crystal, symmetry, method, bulk modulus [GPa]
Sm2ZnS4, "Fd-3m, #227", ML-DFT (r2SCAN), 70